## Co6Ir42B [Cm]
ML-DFT-r2SCAN results
charge-current spin polarization P_j: -3 %

## Co2YSi [P4/mmm]
ML-DFT-r2SCAN results
charge-current spin polarization P_j: 43 %

## Pd2Pt2Cu [Immm]
ML-DFT-r2SCAN results
charge-current spin polarization P_j: 9 %

## La12Ni6Ru [Im-3]
ML-DFT-r2SCAN results
charge-current spin polarization P_j: -3 %

## CeLuBiPd [R3m]
ML-r2SCAN+rVV10 results
charge-current spin polarization P_j: -3 %

## BaCr5Se8 [C2/m]
ML-DFT-r2SCAN results
charge-current spin polarization P_j: 100 %

## Sr2RuPd3Ge4 [P-4m2]
ML-DFT-r2SCAN results
charge-current spin polarization P_j: 6 %

## Ni4Si [Pm]
ML-DFT-r2SCAN results
charge-current spin polarization P_j: 37 %

## MnNi3PtAu3 [P3m1]
ML-DFT-r2SCAN results
charge-current spin polarization P_j: 52 %

## Sc8Cu2In [C2/m]
ML-DFT-r2SCAN results
charge-current spin polarization P_j: 4 %

## Ti2NiAuN [P4/mmm]
ML-DFT-r2SCAN results
charge-current spin polarization P_j: -7 %

## Sr2MnBiO6 [I4/m]
ML-r2SCAN+U results
charge-current spin polarization P_j: 47 %

## Ta3CrGa2C2 [P3m1]
ML-DFT-r2SCAN results
charge-current spin polarization P_j: -8 %

## CoAuAs [P4/nmm]
ML-DFT-r2SCAN results
charge-current spin polarization P_j: 24 %

## Ni4Co5 [P2/m]
ML-DFT-r2SCAN results
charge-current spin polarization P_j: 63 %

## Ba3IrO7 [P4/mbm]
ML-DFT-r2SCAN results
charge-current spin polarization P_j: 100 %